calcium aluminum tantalum oxide (Ca4AlTaO8) (space group #65), neutral vacancy on the calcium sublattice, Ca-rich chemical potentials by ML-DFT-r2SCAN -> formation energy 8.37 eV
barium cobalt oxide (Ba2Co6O11) (space group #58), (010) slab by ML-DFT-r2SCAN -> surface energy σ 1.25 J m⁻²
radium bismuth oxide (RaBiO3) (space group #146) by ML-DFT-r2SCAN (remark: without LO-TO splitting) -> maximum zone-center phonon frequency (no LO-TO splitting) 573 1/cm
ZrB12 on Ge(110) by ML-r²SCAN with HSE06 band edges (remark: this method failed a lab check) -> electron injection barrier 0.45 eV
sodium copper arsenide (Na3CuAs3) (space group #12) by ML-DFT-r2SCAN -> G-modulus 20.4 GPa
Pt3Sn (111)/monolayer ZrSe2 by ML-r²SCAN+rVV10 with HSE06 band edges (remark: this method failed a lab check) -> electron injection barrier 0.33 eV
OsCu8Ge3Se12 (space group #1) by ML-r²SCANh -> E_form -0.28 eV atom⁻¹
Al3NdCe2CaSiO12 (space group #15) by ML-r²SCAN+U -> bulk modulus B 166 GPa
lead oxide (PbO2) (space group #227), (210) slab by ML-DFT-r2SCAN -> valence band maximum below the vacuum level 7.09 eV
Pnma TiSi(110) on Amm2 KNbO3(100) by ML-r²SCAN+rVV10 with HSE06 band edges (remark: this method failed a lab check) -> electron injection barrier -0.04 eV
Ba4KSiS4 (space group #63), at a temperature of 300 K by ML-r²SCAN+rVV10 -> lattice thermal conductivity without isotope scattering 2.23 W/mK
europium chromium oxide (EuCrO4) (space group #141) by ML-DFT-HSE06 -> predicted electronic band gap 0.38 eV
EuO4 (space group #2) by ML-DFT-HSE06 -> predicted electronic band gap 0.97 eV
In (101) deposited on SrO-terminated cubic perovskite-structured SrTiO3 (001) by ML-r²SCAN+rVV10 (remark: this method failed a lab check) -> interface separation energy 0.64 J m⁻²
amorphous W55H30N15 at 2.027 g/cm³ by ML-r²SCAN+rVV10 (remark: a learned potential made the glass) -> energy of formation ΔEf 0.21 eV atom⁻¹
Pt(YO4)2 (space group C2/m) by ML-r²SCAN+U+rVV10 -> effective hole mass 3.4 m_e
AlxGa1−xSb (x = 0.3125)/In0.4375Al0.5625As0.6875Sb0.3125 heterojunction, coherently strained to (001)-oriented InSb by ML-HSE06 with spin–orbit coupling (remark: this method failed a lab check) -> Ev(first layer) - Ev(second layer) 0.25 eV
SnRu3 intermetallic (space group #221) by ML-DFT-r2SCAN -> G-modulus 112 GPa
AgMg (110) deposited on baryte-structured BaSO4 (001) by ML-r²SCAN+rVV10 with HSE06 band edges -> electron injection barrier 2.89 eV
Ti2IrAg2 intermetallic (space group #139) by ML-DFT-r2SCAN -> E_form -0.39 eV atom⁻¹
praseodymium nickel carbide (PrNiC2) (space group #38), (013) slab by ML-DFT-r2SCAN -> surface energy σ 1.43 J m⁻²
Cu(001) on NaF(110) (rock salt structure) by ML-r²SCAN+rVV10 (remark: this method failed a lab check) -> interface separation energy 0.57 J m⁻²
HfZrAgIr (space group F-43m), neutral Ir vacancy, Ir-rich by ML-DFT-r2SCAN -> formation energy 3.48 eV
UO2Cl2 (space group #38) by ML-HSE06+D3 -> predicted electronic band gap 3.38 eV
strontium magnesium antimonide (Sr3Mg3Sb4) (space group #83) by ML-DFT-r2SCAN -> E_form -1.00 eV atom⁻¹
Ag2MnSn intermetallic (space group #81), neutral vacancy on the tin sublattice, Sn-rich chemical potentials by ML-DFT-r2SCAN -> formation energy 1.07 eV
Li4Ge5O12 (space group #2), zinc dopant on a lithium site, optimal growth conditions for forming the defect by ML-r²SCAN with HSE06 band edges (remark: further charges may be stable) -> defect formation energy E^f for a mid-gap Fermi level -0.26 eV
double perovskite AlSr2SbO6, (110) slab, from the bulk band edges by ML-DFT-HSE06 -> valence band maximum below the vacuum level 7.77 eV
Ag8SiS6 (space group #1), (101) slab by ML-r²SCAN+rVV10 -> surface energy σ 0.48 J m⁻²
Na7Sr28Si7S29 (space group P212121) by ML-DFT-r2SCAN -> static εr 12.7
Al2AsO7H3 (space group #12), at a temperature of 300 K by ML-DFT-r2SCAN -> lattice thermal conductivity without isotope scattering 9.7 W/mK
amorphous lanthanum-germanium-tellurium (45 at.% La, 26 at.% Ge and 29 at.% Te) by ML-DFT-r2SCAN (remark: a learned potential made the glass) -> DC dielectric constant 24.0